# A fitted model's guesses for known or invented materials (not calculations)

## LiFeV(PO₄)₂(OH)₂ in P1
ML-hybrid DFT (HSE06) results
predicted band gap: 2.7 eV

## Cs-Ag-Bi compound Cs₃Ag₃Bi₂ in R-3m
ML-hybrid DFT (HSE06) results
predicted band gap: 1.7 eV

## Sr2Ni3IrP4 in P-4m2
ML-hybrid DFT (HSE06) results
predicted band gap: 0.0 eV

## AlPO3 in R-3
ML-DD-RSH-CAM with spin-orbit coupling results
predicted band gap: 7.8 eV

## Na2SnTeP2 in P3m1
ML-hybrid DFT (HSE06) results
predicted band gap: 0.5 eV

## Ta₇MoN₁₆ (tantalum molybdenum nitride) in Cmcm
ML-hybrid DFT (HSE06) results
predicted band gap: 0.0 eV

## C8H20Cl4MoNi2 in P21/c
ML-hybrid DFT (HSE06) results
predicted band gap: 2.7 eV

## ordered Hg₀.₄Cd₀.₆Se in P2₁
ML-G0W0 with spin-orbit coupling results
predicted band gap: 0.8 eV

## C₉H₅NO₃ in Pbcn
ML-DD-RSH-CAM with spin-orbit coupling results
predicted band gap: 4.4 eV

## SrLaAlVO₆ in I-4m2
ML-hybrid DFT (HSE06) results
predicted band gap: 2.6 eV

## CaTmIrO6 in P-31c
ML-hybrid DFT (HSE06) results
remark: 4f levels left out
predicted band gap: 0.1 eV

## AgPS₃ in C2/m
ML-hybrid DFT (HSE06) results
predicted band gap: 2.4 eV